crystal; functional; remark; electron barrier [eV]
Y2C–SiGe(110) interface; ML-r2SCAN with HSE06 band edges; this method failed a lab check; 0.6